Compound & Space group & System & Theory & Remark & VBM depth below vacuum [eV] \\
\hline
SnIn$_{2}$ZnP$_{4}$ & #121 & (102) facet & ML-r2SCAN+rVV10 & - & 5.38 \\
K$_{3}$TbP$_{2}$O$_{8}$ & #164 & (10$\bar{1}$3) facet & ML-r²SCAN & 4f levels left out & 5.11 \\
K2Cu2US4 & C2/m & (100) surface & ML-r2SCAN+rVV10 & - & 2.59 \\
Ac$_{2}$BeGeN$_{4}$ & #7 & (010) facet & ML-r²SCAN & - & 3.17 \\
Mo$_{2}$Ag$_{3}$Na$_{3}$O$_{6}$F$_{6}$ & #148 & (0001) facet & ML-r2SCAN+rVV10 & - & 5.68 \\
VRb$_{2}$Se$_{3}$ & #12 & (11$\bar{1}$) facet & ML-r²SCAN & - & 3.81 \\
Li2Sn2Se3 & C2/m & (40-1) surface & ML-r²SCAN & - & 4.39 \\
IrAsS & #198 & (100) facet & ML-r2SCAN+rVV10 & - & 5.23 \\
SnMg$_{2}$Ge$_{5}$Se$_{12}$ & #149 & (11$\bar{2}$0) facet & ML-r2SCAN+rVV10 & - & 5.51 \\
Mo$_{6}$Fe$_{2}$V$_{2}$K$_{6}$O$_{27}$ & #2 & (010) facet & ML-r²SCAN & - & 3.23 \\
ZnLuCsTe$_{3}$ & #63 & (010) facet & ML-r²SCAN & - & 2.63 \\
Cd3ZnO4 & P-43m & (110) surface & ML-r2SCAN+rVV10 & - & 5.84 \\
In$_{2}$GeTe & #122 & (110) facet & ML-r²SCAN & - & 4.82 \\
Zr(SeO$_{3}$)$_{2}$ (zirconium selenite) & #14 & (100) facet & ML-r²SCAN & - & 7.42 \\
LuLaS$_{3}$ & #73 & (110) facet & ML-r²SCAN & - & 5.78 \\
AlCu$_{3}$NaSbO$_{6}$ & #188 & (11$\bar{2}$0) facet & ML-r²SCAN & - & 4.75 \\
NbHfYO$_{6}$ & #14 & (13$\bar{1}$) facet & ML-r²SCAN & - & 6.91 \\
BaMg2Cl6 & P-31m & (10-11) surface & ML-r2SCAN+rVV10 & - & 7.70 \\
Be$_{4}$NaP$_{3}$ & #63 & (010) facet & ML-r²SCAN & - & 3.72 \\
Cd$_{2}$Pd$_{6}$Na$_{4}$As$_{4}$S$_{13}$ & #121 & (001) facet & ML-r²SCAN & - & 4.91 \\
CdCu$_{2}$SiTe$_{3}$S & #31 & (010) facet & ML-r2SCAN+rVV10 & - & 4.87 \\
CoCr$_{2}$O$_{4}$ (cobalt chromite) & #135 & (110) facet & ML-r2SCAN+U & - & 4.81 \\
MnAs$_{2}$O$_{4}$ & #5 & (101) facet & ML-r2SCAN+U & - & 5.50 \\
ZrOS (zirconium oxysulfide) & #129 & (001) facet & ML-r²SCAN & - & 6.95 \\